Approximate values from a learned model for known or invented materials (not first-principles results)

ML-r²SCAN run on Ba3Ti on amorphous HfSiO4 with 2 O/nm² between them (remark: a learned potential made the glass; this method failed a lab check) finished: effective work function = 3.57 eV